Machine-learning estimates, not calculations

ML-r²SCAN+rVV10 predicts that Y₆WO₁₂(01-12) (R-3) deposited on Ba₃P₁₄(010) (P2₁/c) has an interface separation energy of 1.1 J/m2. ML-r²SCAN+rVV10 predicts that Pm-3m SrHg(100) on I4/mmm Gd2BiO2(001) has an interface separation energy of 2.6 J/m2. ML-r²SCAN+rVV10 predicts that HoS(100) (Fm-3m) deposited on La₄Ti₃O₁₂(10-14) (R-3) (remark: this method failed a lab check: work of separation) has an interface separation energy of 1.3 J/m2. ML-r²SCAN+rVV10 predicts that R-3 ZnTiO3(0001) on Fm-3m CaF2(111) has an interface separation energy of 0.6 J/m2. ML-r²SCAN+rVV10 predicts that NiSb(10-10) (P6₃/mmc) deposited on HfGe₂(001) (Cmcm) has an interface separation energy of 1.3 J/m2. ML-r²SCAN+rVV10 gives Pnma Ru2Si(010) on P3221 SiO2(10-10) (remark: this method failed a lab check: work of separation) an interface separation energy of 2.4 J/m2. ML-r²SCAN+rVV10 gives ZrMo₂(110) (Fd-3m) deposited on ThTe(110) (Pm-3m) an interface separation energy of 2.9 J/m2. ML-r²SCAN+rVV10 gives Pbcn Mo2C(010) on Pnma TcP3(100) (remark: this method failed a lab check: work of separation) an interface separation energy of 3.6 J/m2. ML-r²SCAN+rVV10 predicts that P21/c NdCuS2(001) on P63/mmc GaS(0001) has an interface separation energy of 0.2 J/m2. ML-r²SCAN+rVV10 predicts that Pm-3n V3Sb(100) on I4/mcm TiSb2(110) has an interface separation energy of 2.4 J/m2. ML-r²SCAN+rVV10 predicts that NbGe₂(10-10) (P6₂22) deposited on NbP(001) (I4₁md) has an interface separation energy of 3.9 J/m2. ML-r²SCAN+rVV10 gives P-3m1 Nd2O2S(0001) on C2/m Al2O3(100) an interface separation energy of 0.8 J/m2. ML-r²SCAN+rVV10 gives HfIr₃(100) (Pm-3m) deposited on HfMo₂(100) (Fd-3m) an interface separation energy of 6.3 J/m2. ML-r²SCAN+rVV10 predicts that Fe(100) (Im-3m) deposited on Ta₂O₅(100) (C2/c) (remark: this method failed a lab check: work of separation) has an interface separation energy of 1.8 J/m2. ML-r²SCAN+rVV10 gives FePt(101) (P4/mmm) deposited on MgAu(111) (Pm-3m) an interface separation energy of 2.6 J/m2. ML-r²SCAN+rVV10 predicts that Pd₃Sn(100) (Pm-3m) deposited on Rh(110) (Fm-3m) has an interface separation energy of 3.8 J/m2. ML-r²SCAN+rVV10 gives Mo₃Ge(110) (Pm-3n) deposited on Ag₂BaSnSe₄(001) (I222) (remark: this method failed a lab check: work of separation) an interface separation energy of 2.6 J/m2. ML-r²SCAN+rVV10 gives PtGeSe(010) (Pca2₁) deposited on HfO₂(101) (P4₂/nmc) an interface separation energy of 0.6 J/m2. ML-r²SCAN+rVV10 gives Im-3m V(110) on Fd-3m ZnAl2O4(110) (remark: this method failed a lab check: work of separation) an interface separation energy of 2.6 J/m2. ML-r²SCAN+rVV10 predicts that Ni₃Si(100) (Pm-3m) deposited on IrF₃(10-11) (R-3c) (remark: this method failed a lab check: work of separation) has an interface separation energy of 2.7 J/m2. ML-r²SCAN+rVV10 predicts that Cu(100) (Fm-3m) deposited on Sr₂SnS₄(100) (Ama2) (remark: this method failed a lab check: work of separation) has an interface separation energy of 1 J/m2. ML-r²SCAN+rVV10 gives HfB₂(10-11) (P6/mmm) deposited on MoSi₂(001) (I4/mmm) an interface separation energy of 3.4 J/m2. ML-r²SCAN+rVV10 gives the Sc(0001)–Mg-terminated MgB₂(0001) (aluminium diboride type) interface (remark: this method has passed no lab check, and failed one on pairs that react) a work of interfacial separation per unit area of 2.1 J/m2. ML-r²SCAN+rVV10 gives YPo(100) (Fm-3m) deposited on SrSe(100) (Fm-3m) (remark: this method failed a lab check: work of separation) an interface separation energy of 0.6 J/m2.